Estimates from a network trained on simulations

We ran ML-r²SCAN+rVV10 with HSE06 band edges on an antimony-on-gallium antisite in Ga₄SbAsP₂ (space group No. 215) (remark: further charges may be stable) and found that its E(+/0) - E_VBM is 0.88 eV.